Estimates, from a fitted model

Columns: ML-estimated specific resistance [μΩ·cm]; ML-estimated average volume per atom [Å³]; ML-estimated coefficient of thermal conductivity [W/(m K)]; ML-estimated shear modulus μ [GPa]; ML-estimated formation enthalpy [eV atom⁻¹]
CeAl0.3Si1.7 | 84 21.3 5.5 49.3 -0.71
Hf5 Pt3 | 205 19.19 5.6 49.4 -0.92
Si3 Te1 | 90 22.9 6.6 25.5 -0.07
Dy1 Ge2 Mn2 | 124 17.40 4.53 54 -0.55
Ce1 Si3 | 50 18.33 18.0 61 -0.54
La0.63Lu0.37As | 195 26.5 2.08 44.7 -1.63
Zr0.95P0.05GeTe | 63 22.2 15.3 38.2 -0.91
B2 Cu3 Lu1 (P6/mmm) | 27.6 11.91 30.6 78 -0.31
Ge2 Rh1 | 60 15.90 15.2 60 -0.41
Re0.94Ru0.06 | 22.6 14.61 40.3 180 -0.06
C2 Zr3 | 46.8 15.40 29.4 104 -0.96
Nb1 Pb1 Sm1 | 123 24.5 6.3 33.4 -0.41
NbSiP | 116 15.02 14.8 117 -0.79
Ba1 Cr4 Pd10 | 41.4 16.10 18.1 52 -0.25
Mn2 O1 V4 | 109 12.11 11.3 79 -0.71
PrMn2B2C | 180 11.66 9.4 98 -0.46
Bi2Rh0.7Li0.3 | 106 24.4 7.7 22.2 -0.20
NdTe0.7Rh0.3 | 134 28.5 4.08 27.5 -1.33
Al9 Ba1 Ni2 | 19.1 18.22 41.4 50.0 -0.38
Ni2V4C | 145 11.58 6.4 93 -0.34
Ni2 Se4 Zn1 | 161 18.36 5.2 28.2 -0.44
TmNi2RuW2 | 66 15.21 13.8 84 -0.22
Bi1 Nb1 | 218 22.6 4.82 47.8 -0.08
Tm2Co12P7 | 165 12.07 3.30 95 -0.79